{"formula": "film of bcc V(110) on rhombohedral NaScO₂(10-14)", "xc": "ML-r2SCAN+rVV10", "remark": "this method failed a lab check", "work of separation (WoS) [J m⁻²]": 1.31}
{"formula": "film of cubic ScNiBi(110) on orthorhombic Rb₂Se₃(110)", "xc": "ML-r2SCAN+rVV10", "remark": "this method failed a lab check", "work of separation (WoS) [J m⁻²]": 1.17}
{"formula": "film of fcc Al(111) on chalcopyrite AgAlTe₂(101)", "xc": "ML-r2SCAN+rVV10", "remark": "this method failed a lab check", "work of separation (WoS) [J m⁻²]": 0.72}
{"formula": "film of cubic SrO(100) on cubic Y₂O₃(110)", "xc": "ML-r2SCAN+rVV10", "remark": "this method failed a lab check", "work of separation (WoS) [J m⁻²]": 1.09}
{"formula": "film of cubic CaO(100) on cubic CdF₂(110)", "xc": "ML-r2SCAN+rVV10", "remark": "this method failed a lab check", "work of separation (WoS) [J m⁻²]": 1.13}
{"formula": "film of tetragonal Nb₅Te₄(100) on orthorhombic AlInN₂(100) [wurtzite (11-20)]", "xc": "ML-r2SCAN+rVV10", "remark": "this method failed a lab check", "work of separation (WoS) [J m⁻²]": 0.60}
{"formula": "film of monoclinic Hf₂Te(001) on tetragonal Si₃Ge(112) [diamond structure (110)]", "xc": "ML-r2SCAN+rVV10", "remark": "this method failed a lab check", "work of separation (WoS) [J m⁻²]": 1.50}
{"formula": "film of bcc K(110) on cubic Li₂Se(111)", "xc": "ML-r2SCAN+rVV10", "remark": "this method failed a lab check", "work of separation (WoS) [J m⁻²]": 0.19}
{"formula": "I41/amd ZrSiO4(110) on I-42d MgGeP2(100)", "xc": "ML-r2SCAN+rVV10", "remark": "this method failed a lab check", "work of separation (WoS) [J m⁻²]": 0.81}
{"formula": "film of orthorhombic Pd₃B(010) on cubic CsPbF₃(100)", "xc": "ML-r2SCAN+rVV10", "remark": "this method failed a lab check", "work of separation (WoS) [J m⁻²]": 0.82}
{"formula": "film of rhombohedral RbLaSe₂(10-11) on orthorhombic PbZrO₃(100)", "xc": "ML-r2SCAN+rVV10", "remark": "this method failed a lab check", "work of separation (WoS) [J m⁻²]": 0.75}
{"formula": "film of zinc-blende ZnTe(110) on tetragonal FeNi(001)", "xc": "ML-r2SCAN+rVV10", "remark": "this method failed a lab check", "work of separation (WoS) [J m⁻²]": 1.97}
{"formula": "film of bcc Mo(100) on cubic BaSnO₃(100)", "xc": "ML-r2SCAN+rVV10", "remark": "this method failed a lab check", "work of separation (WoS) [J m⁻²]": 3.20}
{"formula": "Pm-3m TmMg(100) on Fm-3m BaO(100)", "xc": "ML-r2SCAN+rVV10", "remark": "this method failed a lab check", "work of separation (WoS) [J m⁻²]": 1.46}
{"formula": "film of ferroelectric orthorhombic HfO₂(100) on HfTiO₄(001) [P-1] [baddeleyite (001)]", "xc": "ML-r2SCAN+rVV10", "remark": "this method failed a lab check", "work of separation (WoS) [J m⁻²]": 3.35}
{"formula": "film of HfO₂(001) [Pbca] on orthorhombic LaScO₃(001)", "xc": "ML-r2SCAN+rVV10", "remark": "this method failed a lab check", "work of separation (WoS) [J m⁻²]": 2.97}
{"formula": "film of rhombohedral NaInSe₂(10-11) on orthorhombic LaYO₃(001)", "xc": "ML-r2SCAN+rVV10", "remark": "this method failed a lab check", "work of separation (WoS) [J m⁻²]": 0.80}
{"formula": "film of bcc Li(110) on rhombohedral Ti₈C₅(01-12)", "xc": "ML-r2SCAN+rVV10", "remark": "this method failed a lab check", "work of separation (WoS) [J m⁻²]": 1.77}
{"formula": "film of hexagonal AuSn(10-10) on cubic CaTe(100)", "xc": "ML-r2SCAN+rVV10", "remark": "this method failed a lab check", "work of separation (WoS) [J m⁻²]": 0.51}
{"formula": "Fm-3m KH(110) on P21/c Ag2SiS3(001)", "xc": "ML-r2SCAN+rVV10", "remark": "this method failed a lab check", "work of separation (WoS) [J m⁻²]": 0.80}
{"formula": "P63mc BeO(11-20) on P-3m1 Hf2N2S(0001)", "xc": "ML-r2SCAN+rVV10", "remark": "this method failed a lab check", "work of separation (WoS) [J m⁻²]": 1.35}
{"formula": "film of monoclinic ZrSe₃(001) on tetragonal Si₃Ge(110) [diamond structure (100)], coincidence cell 2", "xc": "ML-r2SCAN+rVV10", "remark": "this method failed a lab check", "work of separation (WoS) [J m⁻²]": 0.96}
{"formula": "film of tetragonal Bi₂O₂Te(103) on tetragonal SnO₂(110)", "xc": "ML-r2SCAN+rVV10", "remark": "this method failed a lab check", "work of separation (WoS) [J m⁻²]": 1.13}
{"formula": "film of rhombohedral AlF₃(11-20) on orthorhombic SrSnO₃(001)", "xc": "ML-r2SCAN+rVV10", "remark": "this method failed a lab check", "work of separation (WoS) [J m⁻²]": 2.08}
{"formula": "film of antiperovskite Ti₃AlN(100) on tetragonal ZnGeAs₂(110)", "xc": "ML-r2SCAN+rVV10", "remark": "this method failed a lab check", "work of separation (WoS) [J m⁻²]": 2.11}
{"formula": "film of rhombohedral GaF₃(01-12) on cubic CsF(100), coincidence cell 2", "xc": "ML-r2SCAN+rVV10", "remark": "this method failed a lab check", "work of separation (WoS) [J m⁻²]": 0.13}
{"formula": "P-6m2 MoP(10-11) on P63/mmc V2AlC(10-10), fit 3", "xc": "ML-r2SCAN+rVV10", "remark": "this method failed a lab check", "work of separation (WoS) [J m⁻²]": 2.71}
{"formula": "film of tetragonal NaMgAs(001) on orthorhombic SrSnO₃(010)", "xc": "ML-r2SCAN+rVV10", "remark": "this method failed a lab check", "work of separation (WoS) [J m⁻²]": 1.50}
{"formula": "film of hexagonal CdSe(10-10) on zircon-type HfSiO₄(101)", "xc": "ML-r2SCAN+rVV10", "remark": "this method failed a lab check", "work of separation (WoS) [J m⁻²]": 0.73}
{"formula": "I4/m Ti4O5(101) on P4/nmm BiOF(001)", "xc": "ML-r2SCAN+rVV10", "remark": "this method failed a lab check", "work of separation (WoS) [J m⁻²]": 2.36}
{"formula": "film of cubic VH₂(111) on fcc Cu(111), coincidence cell 3", "xc": "ML-r2SCAN+rVV10", "remark": "this method failed a lab check", "work of separation (WoS) [J m⁻²]": 2.47}
{"formula": "Im-3m Ta(110) on P-3m1 HfTe2(0001), fit 2", "xc": "ML-r2SCAN+rVV10", "remark": "this method failed a lab check", "work of separation (WoS) [J m⁻²]": 1.46}